Surrogate-model predictions

Calculations on C2H8N4O3 in P21/c with ML-hybrid DFT (HSE06) yield a clamped-ion polarisability of 11 Å³ per formula unit.
Calculations on Nd2Hf2O5Te2 in I4/mmm with ML-DFT (r2SCAN) yield a clamped-ion polarisability of 32 Å³ per formula unit.
With ML-r2SCAN+U and HSE06, we obtain for SrAl4O8 in C2/m a clamped-ion polarisability of 14 Å³ per formula unit.
With ML-hybrid DFT (HSE06), we obtain for AcLa3Ta4O16 in P2_1/c a clamped-ion polarisability of 41 Å³ per formula unit.
With ML-DFT (r2SCAN), we obtain for NaRhS2 in R-3m a clamped-ion polarisability of 13 Å³ per formula unit.
Calculations on ZnCdCuTe2S in P-1 with ML-hybrid DFT (HSE06) yield a clamped-ion polarisability of 27 Å³ per formula unit.
Calculations on Ba2CrCoCu3AuO8 in P-1 with ML-r2SCAN+U and HSE06 yield a clamped-ion polarisability of 32 Å³ per formula unit.
Calculations on IrFeF5 in C2/c with ML-r2SCAN+U and HSE06 yield a clamped-ion polarisability of 8 Å³ per formula unit.
With ML-hybrid DFT (HSE06), we obtain for Ba2FePO6 in Fm-3m a clamped-ion polarisability of 15 Å³ per formula unit.
Calculations on CsCuBr3 in C2/m with ML-r2SCAN and r2SCAN+rVV10 yield a clamped-ion polarisability of 20 Å³ per formula unit.
With ML-DFT (r2SCAN), we obtain for Be3ZnO4 in Pmmm a clamped-ion polarisability of 6.6 Å³ per formula unit.
Calculations on TiCr2O8 in C2/c with ML-DFT (r2SCAN) yield a clamped-ion polarisability of 19 Å³ per formula unit.
With ML-hybrid DFT (HSE06), we obtain for Sr2Co2TeSe2F2 in I4/mmm a clamped-ion polarisability of 26 Å³ per formula unit.
Calculations on ZnTiGa2O6 in P1 with ML-DFT (r2SCAN) yield a clamped-ion polarisability of 13 Å³ per formula unit.
Calculations on In3PS3 in Pmn2_1 with ML-hybrid DFT (HSE06) yield a clamped-ion polarisability of 28 Å³ per formula unit.
Calculations on Gd3AlO6 in Cmc2_1 with ML-hybrid DFT (HSE06) yield a clamped-ion polarisability of 15 Å³ per formula unit.